Output of a DFT surrogate (not simulated directly)

ML-HSE06 + spin-orbit coupling gives In0.5625Al0.375Ga0.0625As/InAs0.25P0.75 on ZnTe(001) an estimated first layer's gap of 0.87 eV. ML-HSE06 + spin-orbit coupling predicts that the GaSb–InAs₁₋ₓPₓ (x = 0.875) heterointerface, pseudomorphic on InP(001) has an estimated first layer's gap of 0.65 eV. ML-HSE06 + spin-orbit coupling predicts that GaAs0.875Sb0.125/In0.0625Al0.9375As0.9375P0.0625 on GaAs0.875P0.125(001) has an estimated first layer's gap of 1.07 eV. ML-HSE06 + spin-orbit coupling gives the InₓGa₁₋ₓP (x = 0.5)–InₓGa₁₋ₓAs (x = 0.125) heterointerface, pseudomorphic on InP(001) an estimated first layer's gap of 1.37 eV. ML-HSE06 + spin-orbit coupling gives the InSb–InAs₁₋ₓPₓ (x = 0.875) heterointerface, pseudomorphic on Si₀.₅Ge₀.₅(001) an estimated first layer's gap of 0.077 eV. ML-HSE06 + spin-orbit coupling predicts that the In₀.₀₆₂₅Al₀.₅Ga₀.₄₃₇₅As₀.₈₇₅P₀.₁₂₅–In₀.₁₂₅Al₀.₂₅Ga₀.₆₂₅As heterointerface, pseudomorphic on InP(001) has an estimated first layer's gap of 1.46 eV. ML-HSE06 + spin-orbit coupling gives the Mn₀.₈₁₂₅Ge₀.₁₅₆₂₅B₀.₀₃₁₂₅–Si heterointerface, pseudomorphic on Sn(001) an estimated first layer's gap of 0.56 eV. ML-HSE06 + spin-orbit coupling gives In0.375Ga0.625As0.8125Sb0.1875/In0.5Al0.5As on In0.5625Al0.4375P(001) an estimated first layer's gap of 0.55 eV.